Output of a DFT surrogate for known or invented materials.

compound  method  interfacial energy γ [J m⁻²]
WB2 deposited on GaN(10-10)  ML-DFT (r2SCAN)  2.0
AuAl2 on Si(001), with segregated Au  ML-DFT (r2SCAN)  0.9
SiPt deposited on O-terminated diamond(110)  ML-DFT (r2SCAN)  -1.4
K deposited on BAs(001)  ML-DFT (r2SCAN)  -0.3